Estimates for ideal, clean interfaces

Compound	Theory	Remark	Ideal work of separation [J/m2]
Fm-3m PbTe(110) on Pnma La2TiO5(001)	ML-estimated r2SCAN+rVV10	-	0.65
F-43m GaP(100)/R-3 BiI3(0001) interface	ML-estimated r2SCAN+rVV10	-	0.33
P63/mmc Zr(10-10) on I41/amd LuVO4(110)	ML-estimated r2SCAN+rVV10	this method failed a lab check: work of separation	3.46
P6_3/mmc Zr2InN(10-10)/Pm-3m YPd3(110) interface	ML-estimated r2SCAN+rVV10	-	2.36